interface of In₀.₆₈₇₅Ga₀.₃₁₂₅As₀.₇₅P₀.₂₅ with In₀.₅₆₂₅Al₀.₃₁₂₅Ga₀.₁₂₅As, strained to InP (001) / ML-HSE06 with spin–orbit coupling (remark: this method failed a lab check) / valence band offset ΔEv (positive if lower in In₀.₅₆₂₅Al₀.₃₁₂₅Ga₀.₁₂₅As): 0.1 eV